Approximate values from a learned model (not calculations):

When a neutral Sc monovacancy (V$_{Sc}$) in Fe$_{6}$Ge$_{6}$Sc in P6/mmm (Sc-rich) is calculated with ML-r2SCAN, the E$_{f}$ is 2.67 eV.
When a neutral Bi monovacancy (V$_{Bi}$) in AlBiO$_{3}$ in C2/c (Bi-rich) is calculated with ML-r2SCAN, the E$_{f}$ is 6.25 eV.
We ran ML-r2SCAN on a neutral vacancy on the Mn sublattice (V(Mn)) in cubic ZrMn₃C in Pm-3m (Mn-rich chemical potentials) and found that its E$_{f}$ is 1.53 eV.
We ran ML-r2SCAN on a neutral Pd monovacancy (V$_{Pd}$) in Al$_{2}$Pd$_{9}$Ta in P4/mmm (Pd-rich) and found that its E$_{f}$ is 1.52 eV.
We ran ML-r2SCAN on a neutral N vacancy in La3N2 in R-3m (N-rich) and found that its E$_{f}$ is 3.75 eV.
We ran ML-r2SCAN on a neutral Ti monovacancy (V$_{Ti}$) in O$_{11}$Ti$_{5}$Zn in Pnma (Ti-rich) and found that its E$_{f}$ is 13.02 eV.
We ran ML-r2SCAN on a neutral N monovacancy (V$_{N}$) in Ga$_{2}$Ge$_{3}$N$_{8}$Zn$_{3}$ in P$\bar{4}$ (N-rich) and found that its E$_{f}$ is 2.84 eV.
We ran ML-r2SCAN+rVV10 on a neutral Te monovacancy (V$_{Te}$) in CsGe$_{2}$La$_{5}$Te$_{4}$ in P$\bar{3}$m1 (Te-rich) and found that its E$_{f}$ is 4.08 eV.
When a neutral Cu vacancy in CuHg2NiS4 in I-42m (Cu-rich) is calculated with ML-r2SCAN, the E$_{f}$ is 1.68 eV.
We ran ML-r2SCAN on a neutral Hf vacancy in CaHf4O9 in I-4 (Hf-rich) and found that its E$_{f}$ is 15.25 eV.
When a neutral Co vacancy in Y2CoRu3B4 in P-4m2 (Co-rich) is calculated with ML-r2SCAN, the E$_{f}$ is 2.31 eV.
We ran ML-r2SCAN on a neutral Si monovacancy (V$_{Si}$) in IrPtSi$_{2}$ in Pmc2$_{1}$ (Si-rich) and found that its E$_{f}$ is 2.11 eV.